Estimates for ideal, clean interfaces

Crystal	Method	Remark	Work of separation [J/m²]
Fm-3m Rh(100) on P63/mcm Zr5Si3(0001)	ML-estimated r²SCAN+rVV10	-	5.1
Mo₂C(010)/TcP₃(100) interface	ML-estimated r²SCAN+rVV10	this method failed a lab check: work of separation	3.58
CuS(0001)/tetragonal ZrO₂(101) interface	ML-estimated r²SCAN+rVV10	this method failed a lab check: work of separation	1.16
Pd₃Te₂(010)/YPt₂(110) interface	ML-estimated r²SCAN+rVV10	-	2.8
TaN(112̄0) [P6̄m2]/Pt(110) interface	ML-estimated r²SCAN+rVV10	-	4.78
P213 CoSi(100) on P6/mmm YB2(11-20)	ML-estimated r²SCAN+rVV10	-	2.66
Mg(0001)/KSmS₂(0001) interface	ML-estimated r²SCAN+rVV10	this method failed a lab check: work of separation	0.16
TiN(100)/CuGaO₂(011̄2) interface	ML-estimated r²SCAN+rVV10	this method failed a lab check: work of separation	1.85
Hf₂Si(211)/Ta(110) interface	ML-estimated r²SCAN+rVV10	-	4.62
FePd(001)/TiAl₃(001) interface	ML-estimated r²SCAN+rVV10	-	4.81
Pt(100)/Ca₃PN(110) interface	ML-estimated r²SCAN+rVV10	this method failed a lab check: work of separation	2.13
Ni₂Si(001)/TlAlF₄(001) interface	ML-estimated r²SCAN+rVV10	this method failed a lab check: work of separation	0.6